{"compound": "ZrSiSe/ML BiOI contact", "method": "ML-r2SCAN+rVV10", "work of adhesion W_adh for rigid separation [J m-2]": 0.24}
{"compound": "In (101)/ML WSe2 contact", "method": "ML-r2SCAN+rVV10", "work of adhesion W_adh for rigid separation [J m-2]": 0.39}